Estimates, from a fitted model

# ML-estimated bulk modulus B [gigapascals]
FeReTa: 295
Si0.0175YB0.3325Pd3: 147
Y2Ti4O11: 160
Ca0.3Pb0.7F2: 62
PrCrSb3: 81
NaP(SiO3)2 (C2/c): 64
PrAu0.02Al0.98Ge: 81
SrNd2ZnO5: 126
Ge7Si5: 83
FeIr2S3.8O0.2: 120
NbGa2Se4: 32.9
TiSiO4: 173
Rb4Nd3Te16: 25.8
Zn6P4H6Ir3O21: 71
LiMnF3: 74
Rb2PtO3: 45.7
Al6Au: 96
CoBr2O6: 23.9
TaTlO3: 126
Yb0.71Er0.29: 19.9
Si5Ir4 (C2/m): 218
Nd0.9Pr0.1: 31.9
HfSnS: 120
Co2Ti1.59Sn0.41: 169